# ML estimates for known or invented materials (not first-principles results)

Mg₄B₆O₁₂S [I4̄3m]
functional: ML-r2SCAN
αV/3 at room temperature: 3.1 ppm/°C

AgSb(PO₄)₂ [P3̄]
functional: ML-r2SCAN
effective mass of electrons: 0.71 mₑ

K0.5Ag0.5TaO3/LaScO3 on SrZrO3(001)
functional: an ML model of a dielectric-dependent hybrid + spin-orbit coupling
remark: this method failed a lab check
CBO (LaScO₃ − K₀.₅Ag₀.₅TaO₃): 2.36 eV

34.8B₂O₃·58.2SiO₂·7.1P₂O₅ glass
functional: ML-r2SCAN+rVV10
remark: a learned potential made the glass
formation energy relative to the pure elements: -2.68 eV atom⁻¹

Hf₀.₆₇Al₀.₃₃O₀.₉₁₇N₀.₆₁₂ glass
functional: ML-r2SCAN with HSE06's shift
remark: a learned potential made the glass; this method failed a lab check
predicted Tauc band gap: 3.65 eV

K2RbSi3I9 [Pccn]
functional: ML-r2SCAN+rVV10
remark: without LO-TO splitting
maximum zone-center phonon frequency (no LO-TO splitting): 343 cm^-1

AgBiS₂ [P3m1], S diffusion via vacancies, ion charge: -2, path: the easiest
functional: ML-r2SCAN+rVV10 on a learned potential's paths
diffusion energy barrier: 0.59 eV

ZnCu3GeTe4RhS2 [I41md]
functional: ML-r2SCAN
shear modulus of elasticity: 27.5 GPa

Rb2MoO4 [Pnma]
functional: ML-r2SCAN
remark: without LO-TO splitting
maximum zone-center phonon frequency (no LO-TO splitting): 923 cm^-1

BP(001) contacted by YAs
functional: ML-r2SCAN
interface energy E_int: 1.29 J m-2

SnBr₂ [P3̄m1]
functional: ML-HSE06
predicted E_gap: 2.46 eV

Pm-3n Mo3Si(111) on Cmc21 Si2N2O(110)
functional: ML-r2SCAN+rVV10 with HSE06 band edges
remark: this method failed a lab check
Schottky barrier height for electrons: 3.65 eV